Estimates for ideal, clean interfaces

Task: estimate the estimated r2SCAN+rVV10 result for monoclinic Gd₃BiO₃(100) on top of cubic GaP(100).
Answer: interfacial work of separation 1.1 J m⁻²

Task: estimate the estimated r2SCAN+rVV10 result for hexagonal Zr(0001) on top of tetragonal RbAgO(101) (remark: this method failed a lab check: work of separation).
Answer: interfacial work of separation 2.5 J m⁻²

Q: What does estimated r2SCAN+rVV10 give for ε-ZnO₂H₂(101) on top of cubic LiCl(100)?
A: The interfacial work of separation is 0.4 J m⁻².

Task: estimate the estimated r2SCAN+rVV10 result for P4/mbm V3B2(201) on Cmcm ScGe(010).
Answer: interfacial work of separation 2.9 J m⁻²

Task: estimate the estimated r2SCAN+rVV10 result for α-Al(111) on top of rhombohedral Ti₅Al₂C₃(0001).
Answer: interfacial work of separation 3.7 J m⁻²

Q: What does estimated r2SCAN+rVV10 give for Pm-3m ThRh3(110) on F-43m GaAs(110) (remark: this method failed a lab check: work of separation)?
A: The interfacial work of separation is 3.4 J m⁻².

Task: estimate the estimated r2SCAN+rVV10 result for trigonal Ta₂C(101̄0) on top of tetragonal BaS₃(100) (remark: this method failed a lab check: work of separation).
Answer: interfacial work of separation 4.5 J m⁻²

Task: estimate the estimated r2SCAN+rVV10 result for C2/m CuAl(10-1) on Pnnm PtGe2(010).
Answer: interfacial work of separation 2.2 J m⁻²

Task: estimate the estimated r2SCAN+rVV10 result for the Sr(001)/YTaO₄(1̄11) (M′-fergusonite structure) interface (remark: this method failed a lab check: a work of adhesion's change between two substrates).
Answer: interfacial work of separation 0.9 J m⁻²

Q: What does estimated r2SCAN+rVV10 give for tetragonal MgSiAs₂(100) on top of ilmenite-type CaSnO₃(011̄2)?
A: The interfacial work of separation is 1.7 J m⁻².

Q: What does estimated r2SCAN+rVV10 give for cubic RuAl(110) on top of orthorhombic AlTaO₄(001) (remark: this method failed a lab check: work of separation)?
A: The interfacial work of separation is 1.3 J m⁻².

Q: What does estimated r2SCAN+rVV10 give for hexagonal Be(101̄0) on top of cubic Cu₃Au(111)?
A: The interfacial work of separation is 3.4 J m⁻².

Q: What does estimated r2SCAN+rVV10 give for B1 KI(110) on top of rock-salt KH(100)?
A: The interfacial work of separation is 0.2 J m⁻².

Q: What does estimated r2SCAN+rVV10 give for tetragonal ZnGeAs₂(100) on top of orthorhombic SrSnO₃(010)?
A: The interfacial work of separation is 1.4 J m⁻².

Task: estimate the estimated r2SCAN+rVV10 result for loellingite FeAs₂(001) on top of hexagonal Ba₄Ta₂O₉(0001).
Answer: interfacial work of separation 0.5 J m⁻²

Q: What does estimated r2SCAN+rVV10 give for cubic TiN(100) on top of cubic MgAg(110)?
A: The interfacial work of separation is 1.2 J m⁻².